Learned estimates of DFT results.

[ML-HSE06] Mg2VO4Cl in Pbcm: estimated band gap = 4.80 eV
[ML-HSE06 with spin-orbit coupling] BaPd3O4 in Pm-3n, cubic: estimated band gap = 0.08 eV
[ML-HSE06] C30H28N2O4 in P-1: estimated band gap = 3.20 eV
[ML-HSE06] ordered Cs0.5Na0.5NH2 in P3221, trigonal: estimated band gap = 3.41 eV
[ML-HSE06] In(SO4)(OH) in C2/c, monoclinic: estimated band gap = 5.44 eV
[ML-HSE06] Rb3BeZnB5O11 in P21/c, monoclinic: estimated band gap = 6.02 eV
[ML-HSE06] Ti5NbCu3SbSe7 in C2/m, monoclinic: estimated band gap = 0.00 eV
[ML-HSE06] Rb2K3TcO6 in C2/m, monoclinic: estimated band gap = 2.84 eV